Machine-learning estimates, not calculations

Pm-3m Po(100) on P6/mmm NbAu2(10-11)
functional: surrogate r2SCAN+rVV10
work of separation: 1.51 J/m²

Im-3m Na(100) on Im-3m Fe(111)
functional: surrogate r2SCAN+rVV10
work of separation: 1.23 J/m²

LaAlO₃ (101̄4) [R3̄c] deposited on K₃AuO (110) [Pm3̄m]
functional: surrogate r2SCAN+rVV10
work of separation: 0.61 J/m²

Pm-3m TmAu(110) on P6/mmm TaB2(10-11)
functional: surrogate r2SCAN+rVV10
work of separation: 2.7 J/m²

Sr₃SiO (100) [Pnma] deposited on ZrO₂ (110) [Fm3̄m]
functional: surrogate r2SCAN+rVV10
work of separation: 1.04 J/m²

Ni₃Ge (111) [Pm3̄m] deposited on Nb (110) [Im3̄m]
functional: surrogate r2SCAN+rVV10
work of separation: 4.35 J/m²

Cu (111) [Fm3̄m] deposited on SiO₂ (110) [I4̄2d]
functional: surrogate r2SCAN+rVV10
remark: this method failed a lab check: work of separation
work of separation: 1.19 J/m²

P-3m1 Ta2C(0001) on Pm-3m NdCd(111)
functional: surrogate r2SCAN+rVV10
work of separation: 3.2 J/m²

Pd₅B₂ (100) [C2/c] deposited on InF₃ (011̄2) [R3̄c]
functional: surrogate r2SCAN+rVV10
remark: this method failed a lab check: work of separation
work of separation: 1.12 J/m²

AgCu₂PS₄ (010) [Pmn2₁] deposited on MgTe (101̄0) [P6₃mc]
functional: surrogate r2SCAN+rVV10
work of separation: 0.46 J/m²

MnAl (001) [P4/mmm] deposited on InSe (0001) [R3m]
functional: surrogate r2SCAN+rVV10
remark: this method failed a lab check: work of separation
work of separation: 1.33 J/m²

PdSb₂ (100) [Pa3̄] deposited on Ca₄As₂O (001) [I4/mmm]
functional: surrogate r2SCAN+rVV10
remark: this method failed a lab check: work of separation
work of separation: 1.05 J/m²

P-3m1 Sc2C(0001) on Fm-3m PbF2(111)
functional: surrogate r2SCAN+rVV10
remark: this method failed a lab check: work of separation
work of separation: 3.05 J/m²

Nb₃Si₂ (100) [P4/mbm] deposited on Ho (101̄0) [P6₃/mmc]
functional: surrogate r2SCAN+rVV10
work of separation: 3.36 J/m²

Ti₅Si₃ (101̄0) [P6₃/mcm] deposited on La (100) [Fm3̄m]
functional: surrogate r2SCAN+rVV10
work of separation: 2.7 J/m²

CaAg (010) [Cmcm] deposited on CaCO₃ (213̄4) [R3̄c]
functional: surrogate r2SCAN+rVV10
remark: this method failed a lab check: work of separation
work of separation: 1.08 J/m²

P6422 TaSi2(10-10) on Immm LiC(101)
functional: surrogate r2SCAN+rVV10
remark: this method failed a lab check: work of separation
work of separation: 1.43 J/m²

Li (111) [Im3̄m] deposited on LiPb (112̄0) [R3̄m]
functional: surrogate r2SCAN+rVV10
work of separation: 1.12 J/m²

Ir (100) [Fm3̄m] deposited on ScPd₃ (110) [Pm3̄m]
functional: surrogate r2SCAN+rVV10
work of separation: 4.43 J/m²

ZrSiSe (001) [P4/nmm] deposited on ZrPtGe (101) [Pnma]
functional: surrogate r2SCAN+rVV10
work of separation: 1.13 J/m²

R-3c LaCuO3(10-14) on Fm-3m Yb(110)
functional: surrogate r2SCAN+rVV10
work of separation: 5.25 J/m²

LaBi (100) [Fm3̄m] deposited on Ag₂BaGeS₄ (001) [I4̄2m]
functional: surrogate r2SCAN+rVV10
remark: this method failed a lab check: work of separation
work of separation: 0.98 J/m²

Mg₂Si (111) [Fm3̄m] deposited on InSb (111)A [F4̄3m]
functional: surrogate r2SCAN+rVV10
work of separation: 1.01 J/m²

I41/amd Mo2N(001) on Pm-3m TiIr3(100)
functional: surrogate r2SCAN+rVV10
work of separation: 4.45 J/m²